# Neural-network predictions for possibly hypothetical materials

With ML-r²SCAN with HSE06 band edges, we obtain for N on the S site in Ca$_{3}$B$_{2}$S$_{6}$ (C2/c) (at the defect's most favorable μ limit) (remark: further charges may be stable) a formation energy with the Fermi level at midgap of 3.0 eV.

Calculations on a Mg$_\text{Cu}$ center in AcBi$_{2}$CuO$_{6}$ (P2$_{1}$/c) (defect formation energy minimized over growth conditions) with ML-r²SCAN with HSE06 band edges (remark: further charges may be stable) yield a formation energy with the Fermi level at midgap of 0.6 eV.

Calculations on Al on the Hf site in Hf$_{2}$TiS$_{6}$ (C2/m) (at the defect's most favorable μ limit) with ML-r²SCAN+rVV10 with HSE06 band edges (remark: further charges may be stable) yield a formation energy with the Fermi level at midgap of 0.7 eV.

With an ML model of the study of a defect (r²SCAN, against HSE06's band edges, with one trapped carrier's self-interaction removed), we obtain for the Li interstitial in Pb$_{3}$TiO$_{5}$ (P2$_{1}$) (remark: further charges may be stable) a formation energy of the defect with the Fermi level at mid-gap, under growth conditions that favour it of 0.5 eV.

Calculations on Sr on the Cd site in Cd$_{2}$TeSe (P$\bar{4}$m2) (at the defect's most favorable μ limit) with ML-r²SCAN+rVV10 with HSE06 band edges (remark: further charges may be stable) yield a formation energy with the Fermi level at midgap of 1.1 eV.

Calculations on Bi on the Al site in In$_{3}$AlO$_{6}$ (R$\bar{3}$) (at the defect's most favorable μ limit) with ML-r²SCAN with HSE06 band edges (remark: further charges may be stable) yield a formation energy with the Fermi level at midgap of 1.2 eV.

Calculations on Br on Cl's site in Cs5Nb2S4Cl9 (Immm) (in the growth that favours it most) with ML-r²SCAN+rVV10 with HSE06 band edges (remark: further charges may be stable) yield a formation energy with the Fermi level at midgap of 0.2 eV.

With ML-r²SCAN with HSE06 band edges, we obtain for O on the N site in GaAl$_{3}$N$_{4}$ (Pmn2$_{1}$) (at the defect's most favorable μ limit) (remark: further charges may be stable) a formation energy with the Fermi level at midgap of 0.6 eV.

Calculations on S on the P site in Cd$_{2}$SnGeP$_{4}$ (I$\bar{4}$) (at the defect's most favorable μ limit) with ML-r²SCAN with HSE06 band edges (remark: further charges may be stable) yield a formation energy with the Fermi level at midgap of 0.7 eV.

Calculations on O vacancy in LaAcAl2O6 (Fm-3m) (in the growth that favours it most) with ML-r²SCAN with HSE06 band edges (remark: further charges may be stable) yield a formation energy with the Fermi level at midgap of -1.0 eV.

With ML-r²SCAN+rVV10 with HSE06 band edges, we obtain for the H interstitial in GeS (Pnma) (at the defect's most favorable μ limit) (remark: further charges may be stable) a formation energy with the Fermi level at midgap of 1.6 eV.

Calculations on the H interstitial in Nb$_{2}$TeSe$_{3}$I$_{4}$ (Cm) with an ML model of the study of a defect (r²SCAN+rVV10, against HSE06's band edges) (remark: further charges may be stable) yield a formation energy of the defect with the Fermi level at mid-gap, under growth conditions that favour it of 1.6 eV.

With ML-r²SCAN with HSE06 band edges, we obtain for S on As's site in Co3AsS4 (I-42m) (in the growth that favours it most) (remark: further charges may be stable) a formation energy with the Fermi level at midgap of 1.1 eV.

Calculations on Mn vacancy in Mn2CdSnTe4 (I-42m) (in the growth that favours it most) with ML-r²SCAN+rVV10 with HSE06 band edges (remark: further charges may be stable) yield a formation energy with the Fermi level at midgap of 0.1 eV.

With ML-r²SCAN with HSE06 band edges, we obtain for an O self-interstitial in Tb$_{2}$GeO$_{4}$ (P$\bar{1}$) (at the defect's most favorable μ limit) (remark: further charges may be stable) a formation energy with the Fermi level at midgap of 0.5 eV.

Calculations on Te on Zn's site in Zn2MoO4(TeO3) (P21) (in the growth that favours it most) with ML-r²SCAN with HSE06 band edges (remark: further charges may be stable) yield a formation energy with the Fermi level at midgap of 1.1 eV.

Calculations on W vacancy in LiYbYWO6 (P21) (in the growth that favours it most) with ML-r²SCAN with HSE06 band edges (remark: further charges may be stable) yield a formation energy with the Fermi level at midgap of 1.6 eV.

Calculations on Al on the Mg site in BaMg$_{2}$Sb$_{2}$ (P$\bar{3}$m1) (at the defect's most favorable μ limit) with ML-r²SCAN+rVV10 with HSE06 band edges (remark: further charges may be stable) yield a formation energy with the Fermi level at midgap of 0.1 eV.

Calculations on Pb on Bi's site in Bi3Sc5O12 (Cm) (in the growth that favours it most) with ML-r²SCAN with HSE06 band edges (remark: further charges may be stable) yield a formation energy with the Fermi level at midgap of -0.2 eV.

With ML-r²SCAN with HSE06 band edges, we obtain for substitutional Al in Ge (P6$_{3}$/mmc) (at the defect's most favorable μ limit) (remark: further charges may be stable) a formation energy with the Fermi level at midgap of -0.1 eV.

Calculations on F on O's site in SnB4O7 (Pmn21) (in the growth that favours it most) with ML-r²SCAN with HSE06 band edges (remark: further charges may be stable) yield a formation energy with the Fermi level at midgap of 1.4 eV.

Calculations on La on the Sr site in Sr$_{6}$As$_{2}$PN (P2$_{1}$/c) (at the defect's most favorable μ limit) with ML-r²SCAN with HSE06 band edges (remark: further charges may be stable) yield a formation energy with the Fermi level at midgap of 0.0 eV.

Calculations on a missing Mg atom in SrMg$_{2}$N$_{2}$ (P$\bar{3}$m1) (at the defect's most favorable μ limit) with ML-r²SCAN with HSE06 band edges (remark: further charges may be stable) yield a formation energy with the Fermi level at midgap of 2.4 eV.

With an ML model of the study of a defect (r²SCAN+rVV10, against HSE06's band edges, with one trapped carrier's self-interaction removed), we obtain for Sm on the Zn site in Mg$_{4}$ZnO$_{5}$ (R3m) (remark: further charges may be stable) a formation energy of the defect with the Fermi level at mid-gap, under growth conditions that favour it of 0.8 eV.

With an ML model of the study of a defect (r²SCAN, against HSE06's band edges, with one trapped carrier's self-interaction removed), we obtain for the H interstitial in Al$_{2}$Ge$_{2}$O$_{7}$ (C2/c) (remark: further charges may be stable) a formation energy of the defect with the Fermi level at mid-gap, under growth conditions that favour it of 0.4 eV.

With ML-r²SCAN+rVV10 with HSE06 band edges, we obtain for the H interstitial in BiInTeS$_{2}$ (P2$_{1}$/m) (at the defect's most favorable μ limit) (remark: further charges may be stable) a formation energy with the Fermi level at midgap of 0.8 eV.

Calculations on In on Se's site in BaSe3 (P-421m) (in the growth that favours it most) with ML-r²SCAN+rVV10 with HSE06 band edges (remark: further charges may be stable) yield a formation energy with the Fermi level at midgap of 1.7 eV.

With ML-r²SCAN with HSE06 band edges, we obtain for N on the O site in SrCa$_{5}$O$_{6}$ (C2/m) (at the defect's most favorable μ limit) (remark: further charges may be stable) a formation energy with the Fermi level at midgap of 1.1 eV.

Calculations on the In interstitial in HfO$_{2}$ (P2$_{1}$/c) with an ML model of the study of a defect (r²SCAN, against HSE06's band edges) (remark: further charges may be stable) yield a formation energy of the defect with the Fermi level at mid-gap, under growth conditions that favour it of 3.8 eV.

With ML-r²SCAN with HSE06 band edges, we obtain for La vacancy in LaNbO4 (P42/mnm) (in the growth that favours it most) (remark: further charges may be stable) a formation energy with the Fermi level at midgap of 2.3 eV.

Calculations on O vacancy in NaV2AgO4F4 (P21) (in the growth that favours it most) with ML-r²SCAN with HSE06 band edges (remark: further charges may be stable) yield a formation energy with the Fermi level at midgap of 1.0 eV.

Calculations on a missing La atom in LaGe$_{2}$P$_{6}$ (Cmc2$_{1}$) (at the defect's most favorable μ limit) with ML-r²SCAN with HSE06 band edges (remark: further charges may be stable) yield a formation energy with the Fermi level at midgap of 2.0 eV.